Ca<sub>6</sub>ScMn<sub>6</sub>Ga<sub>9</sub> [No. 193]
functional: ML-r2SCAN
plasma energy ħω_p: 2.13 eV

NiCuZn6 [P4/mmm]
functional: ML-r2SCAN
E<sub>f</sub>: -0.11 eV atom⁻¹

Si–Mg–O–N glass (23.1 at.% Si, 20.5 at.% Mg, 36.1 at.% O and 20.3 at.% N)
functional: an ML model of a learned potential
ρ: 2.79 g/cm^3

LiMgAlF<sub>6</sub> [No. 115], at 300 K
functional: ML-r2SCAN
isotope-pure lattice thermal conductivity (LTC): 8.0 W/(m·K)

KGdH<sub>4</sub> [No. 2]
functional: ML-r2SCAN
hole mass: 1.56 m_0

NdCd(100) [Pm-3m]/LaAlO<sub>3</sub>(110) [Pm-3m] junction
functional: ML-r²SCAN+rVV10
remark: this method failed a lab check
work of separation: 1.79 J m⁻²

Si3As2S3 [P-3m1]
functional: ML-PBEsol
modulus of rigidity: 18.9 GPa

Hf<sub>4</sub>N<sub>5</sub> [No. 87], neutral Hf monovacancy, Hf-rich
functional: ML-r2SCAN
energy of formation: 4.67 eV

Ca<sub>5</sub>Al<sub>4</sub>Si<sub>2</sub>O<sub>7</sub> [No. 58]
functional: ML-r2SCAN
incompressibility: 94 GPa

TaON [P21/c], O vacancy
functional: ML-DD-RSH-CAM
remark: further charges may be stable
(+1/0) charge transition level above the VBM: 2.76 eV

P63/mmc Er(10-11) on Pnma Sb2Se3(100)
functional: ML-r²SCAN+rVV10 with HSE06 band edges
remark: this method failed a lab check; 4f levels left out
n-SBH: 0.42 eV

Cs<sub>2</sub>LiAlP<sub>2</sub> [No. 72]
functional: ML-r²SCAN+rVV10
predicted band gap: 1.80 eV

TiIr on Si(001), with segregated Ge
functional: ML-r2SCAN
interfacial energy: 0.67 J m⁻²

PrPt<sub>2</sub>Sb<sub>2</sub>(112) slab [No. 129]
functional: ML-RPBE
ΔE_H (RPBE): -0.11 eV

Na7LiAg4Cl12 [C2/m]
functional: ML-r²SCAN+D4
incompressibility: 32.2 GPa

SrMn3P16F48 [F-43m]
functional: ML-HSE06
predicted band gap: 1.09 eV